A fitted model's guesses for known or invented materials:

Within ML-r²SCAN+rVV10 with HSE06 band edges, the tetragonal AgIn₅Se₈(001)/orthorhombic BaPdS₂(010) heterointerface is found to have a valence band discontinuity ΔEv (positive if higher in AgIn₅Se₈) of -0.73 eV.